Surrogate-model predictions

iron(110) grown on niobium diantimonide (10-1)
functional: ML-estimated r2SCAN+rVV10
work of separation: 2.4 J/m²

La2BiO2(101) grown on LaGa2(10-12)
functional: ML-estimated r2SCAN+rVV10
work of separation: 1.6 J/m²

Ir4Si5(001) grown on platinum(111)
functional: ML-estimated r2SCAN+rVV10
work of separation: 4.3 J/m²

hexagonal niobium nitride (10-10) grown on RbLuSe2(10-11)
functional: ML-estimated r2SCAN+rVV10
remark: this method failed a lab check: work of separation
work of separation: 0.3 J/m²

dimolybdenum boride (101) grown on tellurium(10-10)
functional: ML-estimated r2SCAN+rVV10
remark: this method failed a lab check: work of separation
work of separation: 2.8 J/m²

Cmcm SrSn(001) on Pnma ZrPtGe(101)
functional: ML-estimated r2SCAN+rVV10
work of separation: 1.7 J/m²

barium fluoride (110) grown on cesium hydride (110)
functional: ML-estimated r2SCAN+rVV10
work of separation: 0.7 J/m²

tetragonal molybdenum dioxide (001) grown on potassium fluoride (100)
functional: ML-estimated r2SCAN+rVV10
remark: this method failed a lab check: work of separation
work of separation: 0.7 J/m²

phosphorus pentoxide (100) grown on sodium chloride (110)
functional: ML-estimated r2SCAN+rVV10
work of separation: 0.3 J/m²

strontium(10-11) grown on cadmium silicon arsenide (110)
functional: ML-estimated r2SCAN+rVV10
remark: this method failed a lab check: work of separation
work of separation: 1.6 J/m²

niobium triselenide (001) grown on Co2FeAl(110)
functional: ML-estimated r2SCAN+rVV10
work of separation: 1.8 J/m²

nickel monoaluminide (110) grown on copper tantalum telluride (100)
functional: ML-estimated r2SCAN+rVV10
remark: this method failed a lab check: work of separation
work of separation: 0.9 J/m²

ruthenium aluminide (110) grown on magnesium iodide (0001)
functional: ML-estimated r2SCAN+rVV10
remark: this method failed a lab check: work of separation
work of separation: 0.4 J/m²

zirconium diboride (10-11) grown on RbDyS2(10-14)
functional: ML-estimated r2SCAN+rVV10
remark: this method failed a lab check: work of separation
work of separation: 1.4 J/m²

I4/mmm MoSi2(110) on P63/mmc Mg(0001)
functional: ML-estimated r2SCAN+rVV10
work of separation: 2.1 J/m²

P63/mmc Re(0001) on Fd-3m YNi2(111)
functional: ML-estimated r2SCAN+rVV10
work of separation: 3.6 J/m²

nickel disilicide (111) grown on barium magnesium tungstate (111)
functional: ML-estimated r2SCAN+rVV10
remark: this method failed a lab check: work of separation
work of separation: 1.3 J/m²

cobalt monogermanide (110) grown on gadolinium niobate (110)
functional: ML-estimated r2SCAN+rVV10
remark: this method failed a lab check: work of separation
work of separation: 1.1 J/m²

trititanium aluminide (10-10) grown on LaMg(111)
functional: ML-estimated r2SCAN+rVV10
work of separation: 2.6 J/m²

Fm-3m LaBi(100) on Fm-3m PbTe(100)
functional: ML-estimated r2SCAN+rVV10
remark: this method failed a lab check: work of separation
work of separation: 1.1 J/m²

RuAl(110) on BaWO4(101) (scheelite structure)
functional: ML-estimated r2SCAN+rVV10
remark: this method failed a lab check: a work of adhesion's change between two substrates
work of separation: 0.5 J/m²

interface between bismuth(0001) and rutile-structured germanium dioxide (101)
functional: ML-estimated r2SCAN+rVV10
remark: this method failed a lab check: a work of adhesion's change between two substrates
work of separation: 0.5 J/m²

Mn2Au(001) grown on Ta4N5(001)
functional: ML-estimated r2SCAN+rVV10
work of separation: 2.9 J/m²

Ag3Sn(001) grown on SrSi6N8(110)
functional: ML-estimated r2SCAN+rVV10
remark: this method failed a lab check: work of separation
work of separation: 1.7 J/m²

dititanium oxide (10-10) grown on scandium antimonide (100)
functional: ML-estimated r2SCAN+rVV10
work of separation: 2.8 J/m²

HfRu(110) grown on trinickel boride (010)
functional: ML-estimated r2SCAN+rVV10
work of separation: 4.8 J/m²

LaCd(110) grown on TmMg(100)
functional: ML-estimated r2SCAN+rVV10
work of separation: 1.9 J/m²

Cmcm CaAg(001) on Imma SiB3(110)
functional: ML-estimated r2SCAN+rVV10
remark: this method failed a lab check: work of separation
work of separation: 2.3 J/m²

Fm-3m Co2FeAl(111) on Cmcm TiSi2(001)
functional: ML-estimated r2SCAN+rVV10
work of separation: 4.2 J/m²

TaNi3(010) grown on aluminum antimonide (110)
functional: ML-estimated r2SCAN+rVV10
remark: this method failed a lab check: work of separation
work of separation: 3.1 J/m²

Sr4P2O(101) grown on germanium selenide (100)
functional: ML-estimated r2SCAN+rVV10
work of separation: 1 J/m²

interface between palladium(001) and Ta-terminated ε-TaN-structured tantalum nitride (0001)
functional: ML-estimated r2SCAN+rVV10
remark: this method has passed no lab check, and failed one on pairs that react
work of separation: 5.8 J/m²